All values below are estimates from a machine-learned model of what the named method would give, not calculations or measurements. Some random noise has been added.

At the surrogate HSE06 level, the binding energy (separated minus paired, all defects neutral) for a single Sc interstitial adjacent to a single Mn interstitial in wurtzite AlN is about 1.4 eV.
In surrogate r2SCAN+rVV10, the interfacial work of separation associated with NiSi(011) (MnP structure) coated with Sb(0001), with S at an areal density of 10.1 nm^-2 at the boundary (remark: this method has passed no lab check, and failed one on pairs that react) is 0.6 J/m2.
For a film of Ga(010) on Sr-ended cubic perovskite-type SrVO3(001) with N at a coverage of 1.12 ML at the interface (remark: this method has passed no lab check, and failed one on pairs that react), the interfacial work of separation expected from surrogate r2SCAN+rVV10 is 0.3 J/m².
Property: relaxed work of separation; system: a film of Rh(111) on LaPO4(010) (monazite structure) with 8.1e14 S atoms per square centimetre at the interface (remark: this method failed a lab check: a work of adhesion's change between two substrates); surrogate r2SCAN+rVV10 value: 0.4 J/m².
In this work, the work of adhesion (energy per area to part the interface into relaxed surfaces, leaving the impurity where the energy is lower) for Ag(111) on rutile-type IrO2(100) with 8.5e14 S atoms per square centimetre where the two meet (remark: this method has passed no lab check, and failed one on pairs that react) at the surrogate r2SCAN+rVV10 level is 0.84 J/m2.
Entry for the Cu interstitial at the interface of Au2Ga (relaxed from COD 1510410) on Si(001) (remark: an idealized interface): surrogate r2SCAN dopant segregation energy = -1.2 eV.
Density functional theory with surrogate r2SCAN puts the dopant segregation energy (best interface site relative to the semiconductor interior, negative if the interface is preferred) for a single Zr interstitial in the interfacial region of Os (hcp)/Ge(001) (remark: an idealized interface) at about -3.57 eV.
